(010) orthorhombic Mg2CdSe3 surface (Fdd2, #43), from the bulk band edges / ML-DFT-r2SCAN / IP: 6.46 eV
monoclinic Sc2Bi6P2Se4S (C2/m, #12) / ML-DFT-r2SCAN / Drude plasma frequency: 3.25 eV
Bi2SiO5 (Cmc21), Ca on Bi's site / an ML model of the study of a defect (r²SCAN, against HSE06's band edges) (remark: further charges may be stable) / defect formation energy E_f (E_F at midgap, most favorable chemical potentials): 0.37 eV
monoclinic CaGd2In2Po3Te4 (P2_1/c, #14) / ML-DFT-r2SCAN / B_0: 32.2 GPa
amorphous Al44La38W18 oxide / ML-r²SCAN+rVV10 (remark: a learned potential made the glass) / density: 5.39 g/cc
Sc3InS6 (Cmc21), (110) surface / ML-DFT-r2SCAN / IP: 6.32 eV
amorphous MgO-Bi2O3-Y2O3 (molar ratio 73.4:22.8:3.8) / ML-r²SCAN+rVV10 (remark: a learned potential made the glass) / Young's modulus: 77 GPa
trigonal HfGaN (P-3m1, #164), neutral missing N atom, nitrogen-rich environment / ML-DFT-r2SCAN / defect formation energy: 3.09 eV
Li2TlVO4 (Pmmn) / ML-DFT-r2SCAN / m_h*: 2.00 m₀
TiS on 6H-SiC(0001) / ML-r²SCAN with HSE06 band edges (remark: this method failed a lab check) / n-type barrier height: 0.36 eV
single-layer GaS in contact with Y(0001) / ML-r²SCAN+rVV10 / rigid work of separation: 5.50 J m⁻²
amorphous Al2O3/SrO-doped SiO2 (5.8 mol% Al2O3 and 4.2 mol% SrO) / ML-r²SCAN+rVV10 (remark: a learned potential made the glass) / Young's modulus: 69 GPa
tetragonal NbAs(001) on h-YInO3(11-20) / ML-r²SCAN+rVV10 with HSE06 band edges (remark: this method failed a lab check) / n-type barrier height: 0.14 eV
monoclinic Li4HoTm3S8O32 (P2/c, #13) / ML-DFT-r2SCAN / m_h*: 18.1 m₀
Fm-3m Tl2PtCl6(100) on C2/c Ta2O5(110) / ML-r²SCAN+rVV10 with HSE06 band edges / valence band discontinuity ΔE_v (positive if higher in the film): 0.16 eV
V3Ru2 (P4/mmm) / ML-DFT-r2SCAN / modulus of rigidity: 99 GPa